ML estimates for possibly hypothetical materials (not calculations)

We ran ML-r2SCAN+rVV10 on V4CdCuO12 (P-1) (at 300 K) and found that its median phonon lifetime (heat-carrying modes) is 4.2 ps.

When KMgH3 (Pm-3m) (at 300 K) is calculated with ML-r²SCAN, the median phonon lifetime (heat-carrying modes) is 14.4 ps.

When Cd2Cu3O5 (Cmmm) (at 300 K) is calculated with ML-r²SCAN, the median phonon lifetime (heat-carrying modes) is 7.2 ps.

We ran ML-r2SCAN+rVV10 on rhombohedral CsScS2 (R-3m) (for T = 300 K) and found that its median phonon lifetime (heat-carrying modes) is 7.6 ps.

We ran ML-r2SCAN+rVV10 on hexagonal LiBaPO4 (P63) (for T = 300 K) and found that its median phonon lifetime (heat-carrying modes) is 5.3 ps.

When monoclinic Ag2Al2GeS6 (C2/m) (for T = 300 K) is calculated with ML-r²SCAN, the median phonon lifetime (heat-carrying modes) is 4.8 ps.

When orthorhombic CuInSeS (Pmm2) (for T = 300 K) is calculated with ML-r²SCAN, the median phonon lifetime (heat-carrying modes) is 73 ps.

When monoclinic Sr2LaNb4SbO8 (P21/m) (for T = 300 K) is calculated with ML-r²SCAN, the median phonon lifetime (heat-carrying modes) is 12.1 ps.